Machine-learning estimates, not calculations

We ran ML-hybrid DFT (HSE06) on interstitial C neighboring interstitial Mn in cubic scandia [Ia-3] and found that its E$_{bind}$ for ($\mathrm{C_{i}}$–$\mathrm{Mn_{i}}$)$^{0}$ from $\mathrm{C_{i}}^{0}$ + $\mathrm{Mn_{i}}^{0}$ (positive if bound) is 1.56 eV.
When substitutional Lu on the Zr site neighboring an O monovacancy in monoclinic zirconium dioxide is calculated with ML-estimated hybrid DFT (HSE06), the E$_{bind}$ for Fermi level at the host's own trapped hole's level (positive if bound) is 0.2 eV.
When Ge on Y's site next to Sr on Y's site in cubic Y2O3 [Ia-3] is calculated with ML-hybrid DFT (HSE06), the E$_{bind}$ for neutral pair from neutral constituents (positive if bound) is 4.23 eV.
We ran estimated hybrid DFT (HSE06) on In on Zr's site next to Y on Zr's site in HfZrO4 [Pc] (an ordered alloy) and found that its E$_{bind}$ for ($\mathrm{In_{Zr}}$–$\mathrm{Y_{Zr}}$)$^{+}$ from $\mathrm{In_{Zr}}^{+}$ + $\mathrm{Y_{Zr}}^{0}$ (positive if bound) is 0.84 eV.
We ran ML-predicted hybrid DFT (HSE06) on substitutional Ga on the N site neighboring substitutional Se on the N site in wurtzite aluminum nitride [P6$_{3}$mc] and found that its E$_{bind}$ for ($\mathrm{Ga_{N}}$–$\mathrm{Se_{N}}$)$^{4+}$ from $\mathrm{Ga_{N}}^{3+}$ + $\mathrm{Se_{N}}^{+}$ (positive if bound) is -0.8 eV.
When substitutional B on the Sn site neighboring substitutional Ga on the Sn site in rutile tin dioxide [P4$_{2}$/mnm] is calculated with ML-hybrid DFT (HSE06), the E$_{bind}$ for ($\mathrm{B_{Sn}}$–$\mathrm{Ga_{Sn}}$)$^{2+}$ from $\mathrm{B_{Sn}}^{+}$ + $\mathrm{Ga_{Sn}}^{+}$ (positive if bound) is 0.76 eV.
When Al on Si's site next to interstitial N in diamond cubic Si [Fd-3m] is calculated with ML-estimated hybrid DFT (HSE06), the E$_{bind}$ for ($\mathrm{Al_{Si}}$–$\mathrm{N_{i}}$)$^{0}$ from $\mathrm{Al_{Si}}^{-}$ + $\mathrm{N_{i}}^{+}$ (positive if bound) is 1.15 eV.
When substitutional Ca on the Si site neighboring interstitial F in α-quartz silica is calculated with surrogate hybrid DFT (HSE06), the E$_{bind}$ for ($\mathrm{Ca_{Si}}$–$\mathrm{F_{i}}$)$^{-}$ from $\mathrm{Ca_{Si}}^{0}$ + $\mathrm{F_{i}}^{-}$ (positive if bound) is 1.8 eV.